Machine-learning estimates, not calculations

{"compound": "orthorhombic Cu₃Sn(001)/orthorhombic SiS₂(110) stack", "method": "surrogate r2SCAN+rVV10", "remark": "this method failed a lab check: work of separation", "interfacial work of separation [J m-2]": 0.27}
{"compound": "AgMg(110)/Co2Si-structured Ni₂Si(101) interface", "method": "surrogate r2SCAN+rVV10", "remark": "this method has passed no lab check, and failed one on pairs that react", "interfacial work of separation [J m-2]": 2.58}